Properties predicted by machine learning for real and hypothetical materials (not calculations):

| crystal | space group | theory | plasma energy [eV] |
|---|---|---|---|
| La6Sb3As3Se2 | R3m | ML-r2SCAN+rVV10 | 1.74 |